Sr3In2O6 [I4/mmm]
functional: ML-DFT (r2SCAN)
optical dielectric constant calculated with r2SCAN: 3.89

CuHfO6Y2 [Ibca]
functional: ML-DFT (r2SCAN)
formation energy: -3.21 eV per atom

glassy W–Mo–B (27 at.% W, 19 at.% Mo and 54 at.% B)
functional: ML-DFT (r2SCAN)
remark: a learned potential made the glass
dens.: 11.37 g/cm3

glassy HfSiAlOx (Hf:Si:Al = 78:16:6)
functional: ML-r2SCAN+rVV10
remark: a learned potential made the glass
formation energy: -3.57 eV per atom

PtBi in contact with β-Ga2O3(-201)
functional: ML-DFT (r2SCAN)
interfacial energy: 1.23 J m⁻²

melt-quenched amorphous Ni–Zr–Si (79 at.% Ni, 9 at.% Zr and 12 at.% Si)
functional: ML-DFT (r2SCAN)
remark: a learned potential made the glass
dens.: 8.27 g/cm3

B3Cr2CuO12Ru2 [P1], neutral vacancy on the oxygen sublattice, O-rich limit
functional: ML-DFT (r2SCAN)
formation energy: 3.95 eV

rhombohedral GaF3(01-12) covered by hexagonal Re(10-10)
functional: ML-r2SCAN+rVV10
remark: this method failed a lab check
work of separation per unit area: 1.10 J m⁻²

a-Ti0.8La0.2O1.38N0.35/ML MoS2 interface
functional: ML-r2SCAN with hybrid band edges
remark: a learned potential made the glass; this method failed a lab check
CBO (insulator relative to the semiconductor): 1.11 eV

Sn(101)–ML ZrS2 interface
functional: ML-r2SCAN+rVV10 with HSE06 band edges
remark: this method failed a lab check
Schottky barrier height for electrons: 0.32 eV

BiPd6Sb2(10-10) surface [P-62m]
functional: ML-DFT (r2SCAN)
surface formation energy: 0.84 J m⁻²

Br2Sr [Fm-3m]
functional: ML-r2SCAN and r2SCAN+rVV10
high-frequency dielectric constant: 3.18